These calculated values have been blurred a little, so none is exact

approximate HSE predicts that Sn on Ga's site next to Ti on Ga's site in beta-Ga2O3 (space group C2/m) has a binding energy (> 0 is attractive) for neutral defects of 0.03 eV.